Predictions of a model fitted to DFT for materials that may not exist (not calculations):

At the ML-r2SCAN+rVV10 level, ErYSeO6 (space group P2_12_12_1, no. 19) shows a formation energy from the elements of -2.63 eV atom⁻¹.